Task: estimate the ML-DFT-r2SCAN result for titanium containing dissolved rhodium at 900 kelvin.
Answer: grain boundary segregation free energy -0.5 eV

Q: What does ML-DFT-r2SCAN give for ruthenium containing dissolved tellurium at 500 kelvin?
A: The grain boundary segregation free energy is -1.0 eV.

Q: What does ML-DFT-r2SCAN give for Mg in Ta at 700 K?
A: The grain boundary segregation free energy is -0.6 eV.

Q: What does ML-DFT-r2SCAN give for aluminum containing dissolved rhenium at 850 kelvin?
A: The grain boundary segregation free energy is -0.3 eV.

Q: What does ML-DFT-r2SCAN give for aluminum containing dissolved rhodium at 750 kelvin?
A: The grain boundary segregation free energy is -0.5 eV.

Task: estimate the ML-DFT-r2SCAN result for silver containing dissolved chlorine at 700 kelvin.
Answer: grain boundary segregation free energy -0.5 eV

Q: What does ML-DFT-r2SCAN give for As in W at 600 K?
A: The grain boundary segregation free energy is -1.9 eV.

Q: What does ML-DFT-r2SCAN give for platinum containing dissolved titanium at 700 kelvin?
A: The grain boundary segregation free energy is 0.0 eV.

Task: estimate the ML-DFT-r2SCAN result for titanium containing dissolved nitrogen at 400 kelvin.
Answer: grain boundary segregation free energy -0.1 eV

Q: What does ML-DFT-r2SCAN give for cobalt containing dissolved rhodium at 500 kelvin?
A: The grain boundary segregation free energy is -0.2 eV.

Task: estimate the ML-DFT-r2SCAN result for ruthenium containing dissolved boron at 600 kelvin.
Answer: grain boundary segregation free energy -1.7 eV

Task: estimate the ML-DFT-r2SCAN result for nickel containing dissolved rhodium at 850 kelvin.
Answer: grain boundary segregation free energy -0.2 eV

Task: estimate the ML-DFT-r2SCAN result for O in Cu at 900 K.
Answer: grain boundary segregation free energy -0.8 eV

Task: estimate the ML-DFT-r2SCAN result for tantalum containing dissolved gold at 550 kelvin.
Answer: grain boundary segregation free energy -0.6 eV

Task: estimate the ML-DFT-r2SCAN result for tantalum containing dissolved indium at 900 kelvin.
Answer: grain boundary segregation free energy -0.3 eV

Task: estimate the ML-DFT-r2SCAN result for silver containing dissolved gallium at 800 kelvin.
Answer: grain boundary segregation free energy -0.2 eV

Task: estimate the ML-DFT-r2SCAN result for silver containing dissolved gallium at 400 kelvin.
Answer: grain boundary segregation free energy -0.2 eV

Q: What does ML-DFT-r2SCAN give for Rh in Ni at 500 K?
A: The grain boundary segregation free energy is -0.3 eV.

Task: estimate the ML-DFT-r2SCAN result for aluminum containing dissolved magnesium at 550 kelvin.
Answer: grain boundary segregation free energy -0.3 eV

Task: estimate the ML-DFT-r2SCAN result for molybdenum containing dissolved rhenium at 400 kelvin.
Answer: grain boundary segregation free energy -0.4 eV

Task: estimate the ML-DFT-r2SCAN result for the Mn impurity in HCP Co at T = 750 K.
Answer: grain boundary segregation free energy -0.2 eV

Task: estimate the ML-DFT-r2SCAN result for tungsten containing dissolved mercury at 850 kelvin.
Answer: grain boundary segregation free energy -1.7 eV

Task: estimate the ML-DFT-r2SCAN result for Ir in Pt at 700 K.
Answer: grain boundary segregation free energy 0.0 eV

Q: What does ML-DFT-r2SCAN give for palladium containing dissolved boron at 550 kelvin?
A: The grain boundary segregation free energy is -0.3 eV.